| Compound | Symmetry | Functional | Static dielectric constant ε_0 |
|---|---|---|---|
| EuB3O6 | P-1 | ML-r²SCAN, with HSE06's ε∞ | 7.5 |
| ordered Ba0.75Ca0.25Se | Pm-3m | ML-PBE0 | 17.7 |
| Na2HfWN4 | Pc | ML-r²SCAN | 12.5 |
| ZnInAlSe4 | I-4 | ML-r²SCAN and r²SCAN+rVV10 | 9.2 |
| TlYTe2 | P6_3/mmc | ML-r²SCAN | 20.3 |
| CsV(SO4)2 | P-3 | ML-r²SCAN+U and PBEsol+U | 7.0 |
| Cs2CaTe4 | Ima2 | ML-r²SCAN and r²SCAN+rVV10 | 9.6 |
| SrTiMnO6 | P312 | ML-r²SCAN and HSE06 | 22.9 |
| Na3Ca2OsO6 | C2/m | ML-r²SCAN | 11.1 |
| Li3CoBi2F12 | P1 | ML-r²SCAN | 13.8 |
| InHf2TaO8 | I-42m | ML-r²SCAN and PBEsol+U | 55.5 |
| InSnNbO6 | P4_2nm | ML-r²SCAN | 21.7 |